Q: What does ML-r²SCAN give for Al8CrPd4Rh6 (P-4m2)?
A: The estimated band gap is 0.00 eV.